LaNpPd<sub>6</sub>S<sub>8</sub> (211) (Pm-3) by an ML model of the study of adsorption in HSE06 (starting from r2SCAN's structures) -> E<sub>ads</sub> of OH (HSE06) -0.43 eV
LaSb(100) deposited on 4H SiC(11-20) by ML-r2SCAN+rVV10 with HSE06 band edges (remark: this method failed a lab check) -> Schottky barrier Φ<sub>n</sub> 1.62 eV
NiAl(110)/1L-Sb<sub>2</sub>Te<sub>3</sub> by ML-r2SCAN+rVV10 with HSE06 band edges (remark: this method failed a lab check) -> Schottky barrier Φ<sub>n</sub> -0.26 eV
Ge<sub>0.625</sub>Si<sub>0.375</sub>–Si heterointerface on GaAs(110) by ML-HSE06+SOC (remark: this method failed a lab check) -> VBM of Si<sub>0.375</sub>Ge<sub>0.625</sub> relative to Si 0.35 eV
ZrSi<sub>2</sub> in contact with GaN(10-10) by ML-r2SCAN -> interface energy E<sub>int</sub> 0.76 J/m2
a-Si<sub>33.5</sub>Ca<sub>1.4</sub>O<sub>58.6</sub>N<sub>6.5</sub> by ML-r2SCAN+rVV10 (remark: a learned potential made the glass) -> Young modulus 82 GPa
amorphous Te39Ge36Ti18Nb7 oxide by ML-r2SCAN+rVV10 (remark: a learned potential made the glass) -> mass per unit volume 4.68 g cm⁻³
Re(0001)/1L-InSe by ML-r2SCAN+rVV10 -> rigid work of separation 2.33 J/m2
V<sub>2</sub>AlC in contact with InAs(001) by ML-r2SCAN with HSE06 band edges (remark: this method failed a lab check) -> Schottky barrier Φ<sub>n</sub> -0.48 eV
Al<sub>2</sub>O<sub>3</sub> (R-3c), Mg<sub>Al</sub> center by ML-HSE06 (remark: further charges may be stable) -> (0/-) CTL above the VBM 0.69 eV
CoMoZr<sub>2</sub> (113) (P4/mmm) by ML-r2SCAN -> ΔE_H* (r2SCAN) -1.10 eV
Cd<sub>2</sub>Mg<sub>2</sub>Mo<sub>3</sub>Pd (R-3m), molybdenum–palladium anti-site defect pair, charge: 0 by ML-r2SCAN -> antisite pair formation energy (nearby sites) 1.32 eV
SrSn<sub>0.5</sub>Hf<sub>0.5</sub>O<sub>3</sub>–SrSn<sub>0.25</sub>Hf<sub>0.75</sub>O<sub>3</sub> heterointerface on PrScO<sub>3</sub>(001) by an ML model of a dielectric-dependent hybrid+SOC (remark: this method failed a lab check) -> CBM of SrHf<sub>0.75</sub>Sn<sub>0.25</sub>O<sub>3</sub> relative to SrHf<sub>0.5</sub>Sn<sub>0.5</sub>O<sub>3</sub> -0.02 eV
amorphous Y0.6Dy0.4O1.5 on monolayer MoTe2 by ML-r2SCAN with hybrid band edges (remark: a learned potential made the glass; this method failed a lab check; 4f levels left out) -> electron injection barrier 2.79 eV
amorphous ZrO<sub>2</sub> with an AuZr metal gate, with 2 O/nm² at the interface by ML-r2SCAN (remark: a learned potential made the glass; this method failed a lab check) -> effective work function 3.67 eV
C<sub>2</sub>NbRe (P6<sub>3</sub>/mmc) by ML-r2SCAN -> predicted energy band gap 0.00 eV